Estimates, from a fitted model

For each compound: ML-estimated C11 [GPa]; ML-estimated energy of formation [eV atom⁻¹]
InCu: 117, -0.07
Pt0.6Fe0.2Co6.32Mo0.88: 283, -0.03
cerium nickel antimonide (CeNi4Sb12): 157, -0.32
Ga3Sn intermetallic (I4/mmm, #139): 67, -0.03
Ni9.8B3.2: 313, -0.23
PbS2F10: 22.6, -1.86
Cr3P3WO15: 234, -2.43
AgCl0.92S0.08: 53, -0.61
PrAgSn intermetallic: 130, -0.64
ZrW3O8: 392, -2.46
Ho2Cr intermetallic: 76, 0.02
NaInF4 (I41/a): 111, -2.87
potassium sodium tungsten oxide (KNaWO4): 65, -2.32
cadmium bromide (CdBr): 30.9, -0.80
thallium bromide (TlBr3): 18.8, -0.58
CaSr3Sb2O9: 201, -2.70